Machine-learning estimates, not calculations

V (110) grown on BaAg₅ (112̄1) was studied in ML-r2SCAN+rVV10, where its work per unit area to separate the interface into two free surfaces equals 2.48 J m⁻². Within ML-r2SCAN+rVV10, HoTe (100) grown on NbAu₂ (112̄0) is found to have a work per unit area to separate the interface into two free surfaces of 2.09 J m⁻². Cu₃Sn (001) grown on TaN (101̄1) [P6̄m2] was studied in ML-r2SCAN+rVV10, where its work per unit area to separate the interface into two free surfaces equals 3.05 J m⁻². PrMg (110) grown on MgPd (111) was studied in ML-r2SCAN+rVV10, where its work per unit area to separate the interface into two free surfaces equals 2.45 J m⁻².